tetragonal ScFeC2 [P4/nmm]; ML-r2SCAN; resistivity at 300 K 30.4 μΩ cm
BiOBr monolayer/Rh (100) interface; ML-r2SCAN+rVV10 with HSE06 band edges (remark: this method failed a lab check); electron barrier -0.38 eV
BiNi4O8 [R-3]; ML-r2SCAN; formation energy -0.99 eV/atom
amorphous Hf26.1Si9.6O50.2N14.1; ML-r2SCAN (remark: a learned potential made the glass); static dielectric constant 16.2
triclinic CsLiBe2I4Cl2 [P1]; ML-r2SCAN+rVV10; bulk modulus 12.4 GPa
amorphous HfNbZrSi (atomic ratio Hf:Nb:Zr:Si = 56:25:9:10); ML-r2SCAN (remark: a learned potential made the glass; the modulus is about 15% above a fully relaxed glass's); Young's modulus 101 GPa
(101)-oriented tetragonal YNi4Si3 surface [P4/mmm]; ML-r2SCAN; surface energy 1.89 J/m2
cubic LiSrIrH6 [F-43m], C interstitial defect, at the chemical potential limit most favorable to the defect; ML-r2SCAN with HSE06 band edges (remark: further charges may be stable); formation energy with Fermi level in mid gap 3.25 eV
Zn4Mg3Si3O13 [P-43n]; ML-r2SCAN, quasi-harmonic to first order; mean linear thermal expansion at 300 K by r2SCAN 2.4 10⁻⁶/K
monolayer GeSe on Sb(01-12); ML-r2SCAN+rVV10 with HSE06 band edges (remark: this method failed a lab check); electron barrier 1.02 eV
BaPt3Sn [P4mm]; ML-r2SCAN; resistivity at 300 K 16.7 μΩ cm
orthorhombic Rh2AuSb [Pmmn]; ML-r2SCAN; bulk modulus 181 GPa
rhombohedral TaNbSi2O6 [R3]; ML-r2SCAN+U; electron effective mass 2.46 m_e
orthorhombic LuSCl [Pmmn]; ML-HSE06; predicted band gap 3.83 eV
amorphous GeSiTe (atomic ratio Ge:Si:Te = 58:13:29); ML-r2SCAN with HSE06's shift (remark: a learned potential made the glass; this method failed a lab check); predicted Tauc gap 0.49 eV
(210)-oriented tetragonal LaLu3Np4O16 surface [P-4m2]; ML-r2SCAN; ionization potential 4.99 eV
amorphous Te20.5Bi15.4O64.1; ML-r2SCAN+rVV10 (remark: a learned potential made the glass); formation energy -1.21 eV/atom
(11-20)-oriented trigonal BiNbO4 surface [P3], from the bulk band edges; ML-HSE06; ionization potential 7.68 eV
amorphous Si24.6Mg10.3Ti1.8O63.2; an ML model of a learned potential; density 2.41 g/cm³
CoC4O4·4H2O [C2/c]; ML-r2SCAN+U; formation energy -0.97 eV/atom
I4/mcm TiSb2(101) on I41/amd Mo2N(100); ML-r2SCAN+rVV10 (remark: this method failed a lab check); work of separation 2.40 J/m²
tetragonal Rh7PdZn6Te [P4mm]; ML-r2SCAN; predicted band gap 0.00 eV
TiNb8Al12Ir3 [I-43m]; ML-r2SCAN, from the Fermi surface; mean plasma frequency 2.21 eV
Na4SnGe2Se6 [C2]; ML-r2SCAN; mean lattice thermal conductivity with one isotope of each element at 300 K by the Boltzmann equation in r2SCAN 0.63 W/(m K)